Estimated by a model fitted to DFT

Compound	Method	Remark	Work of separation [J/m²]
rhombohedral LaCuO3(01-12) deposited on fcc platinum(100)	ML-estimated r2SCAN+rVV10	-	3.1
hexagonal magnesium(10-10) deposited on CaCu5-type ThIr5(10-10)	ML-estimated r2SCAN+rVV10	-	3.6
trigonal tantalum hemicarbide (01-11) deposited on cubic Cu3Au(110)	ML-estimated r2SCAN+rVV10	-	3.2
tetragonal copper indium sulfide (110) deposited on orthorhombic strontium pyrotantalate (010)	ML-estimated r2SCAN+rVV10	-	0.8
bcc niobium(111) deposited on tetragonal iron platinum (001)	ML-estimated r2SCAN+rVV10	-	5
P63mc GaN(10-10) on R-3m GaGeTe(0001)	ML-estimated r2SCAN+rVV10	-	0.4
tetragonal Pd4Se(100) deposited on monoclinic Ni3Sn4(001)	ML-estimated r2SCAN+rVV10	-	3.2
cubic V3Sb(110) deposited on tetragonal Y2BiO2(101)	ML-estimated r2SCAN+rVV10	-	2.9
bcc cesium(110) deposited on hexagonal magnesium diboride (10-10)	ML-estimated r2SCAN+rVV10	-	0.9
calcium(111) bonded to zinc metatitanate (10−14)	ML-estimated r2SCAN+rVV10	this method failed a lab check: a work of adhesion's change between two substrates	1.9
cubic Ta3Al2C(110) deposited on cubic Co2MnSi(110)	ML-estimated r2SCAN+rVV10	-	3.9
cubic TiRu(110) deposited on tetragonal lead tetrafluoride (001)	ML-estimated r2SCAN+rVV10	this method failed a lab check: work of separation	6.7
orthorhombic strontium zirconate (010) deposited on tetragonal Ga2AsP(100) [zincblende (110)]	ML-estimated r2SCAN+rVV10	-	1
δ-Ni2Si(100) deposited on Chevrel-phase Mo3Te4(10-11)	ML-estimated r2SCAN+rVV10	-	1.9
tetragonal molybdenum disilicide (001) deposited on fcc silver(110)	ML-estimated r2SCAN+rVV10	-	2.1
cadmium(0001) bonded to zinc fluoride (100)	ML-estimated r2SCAN+rVV10	this method has passed no lab check, and failed one on pairs that react	0.4